an amorphous SiO2/HfO2 stack with an oxide layer whose cations are 75% cerium and 25% lanthanum was studied in ML-r2SCAN (remark: a learned potential made the glass; this method failed a lab check; the HfO2 is largely crystalline), where its change in threshold voltage equals -0.51 V.